Surrogate-model predictions

estimated r2SCAN+rVV10 gives cubic RuAl(100)/tetragonal Mo3B2(201) an ideal work of separation of 5.54 J m-2.
estimated r2SCAN+rVV10 gives tetragonal NbP(103)/hexagonal Nd2O3(0001) (remark: this method failed a lab check: work of separation) an ideal work of separation of 1.27 J m-2.
estimated r2SCAN+rVV10 predicts that Im-3m Li(110) on Pna21 ZnSiN2(010) (remark: this method failed a lab check: work of separation) has an ideal work of separation of 1.81 J m-2.
estimated r2SCAN+rVV10 predicts that Pbam Y4C5(110) on Fm-3m BaTe(100) (remark: this method failed a lab check: work of separation) has an ideal work of separation of 0.79 J m-2.
estimated r2SCAN+rVV10 gives trigonal Ac2O3(0001)/orthorhombic perovskite NaMgF3(001) an ideal work of separation of 1.06 J m-2.
estimated r2SCAN+rVV10 predicts that cubic YZn(100)/tetragonal Y2BiO2(103) has an ideal work of separation of 1.83 J m-2.
estimated r2SCAN+rVV10 predicts that hexagonal ZnO(11-20)/tetragonal SrMoO4(001) has an ideal work of separation of 1.21 J m-2.
estimated r2SCAN+rVV10 gives Ce(001) on TiAl-ended Ti3AlN(001) (antiperovskite structure) (remark: this method has passed no lab check, and failed one on pairs that react) an ideal work of separation of 2.37 J m-2.